Ge8Fe5 has an ML-estimated enthalpy of formation of -0.11 eV/atom at room temperature.